Estimates from a network trained on simulations for known or invented materials (not calculations):

Formula	Symmetry	Case	Functional	Remark	Result
Ge₂Sb₂Te₅(0001) with a cubic ZnS(100) overlayer	-	-	ML-r2SCAN+rVV10 with HSE06 band edges	-	valence offset (film less substrate) -0.69 eV
tetragonal Cr₄NiPt₅	P4/mmm	-	ML-DFT-r2SCAN	-	shear modulus 112 GPa
amorphous Si20Sb7Se53Te20	-	-	ML-r2SCAN+D3	a learned potential made the glass	formation energy -0.22 eV/atom
hexagonal AlCoIr₃OsRh₂	P-62m	-	ML-DFT-r2SCAN	-	bulk modulus 291 GPa
monolayer GeS on MoSi2(110)	-	-	ML-r2SCAN+rVV10 with HSE06 band edges	this method failed a lab check	electron barrier 0.89 eV
rhombohedral BCl₂O₃RbZn₂	R32	S(Cl), under the most favorable growth conditions for the defect	ML-r2SCAN with HSE06 band edges	further charges may be stable	formation energy with Fermi level in mid gap 2.01 eV
TaC in contact with BeTe(001)	-	-	ML-DFT-r2SCAN	-	interface energy 1.46 J/m²
bcc Hf	-	dilute limit of Mo doping	ML-DFT-r2SCAN	-	heat of solution from its element 0.70 eV
interface of GaAs with Ga₀.₈₇₅In₀.₁₂₅P on a (001) GaAs substrate	-	-	ML-HSE06 with spin–orbit coupling	this method failed a lab check	electron barrier from the first layer into the second 0.14 eV
tetragonal B₂V₃	P4/mbm	(1 1 0) surface	ML-DFT-r2SCAN	-	work function 4.28 eV
Ag2Bi2SeS3	P-4	F on S's site	ML-DFT-HSE06	further charges may be stable	transition level above valence band (+1/0) 1.17 eV
orthorhombic P₂Rb₂Sn	Ibam	-	ML-r2SCAN+rVV10	-	hole mass 1.35 m_e